Estimated by a model fitted to DFT

* wurtzite aluminium nitride, As-Y pair (As_{N}–Y_{Al}): ML-DFT-HSE06 complex binding energy for As_{N}••• + Y_{Al}• -> (As_{N}-Y_{Al})•••• (positive means attraction) 0.96 eV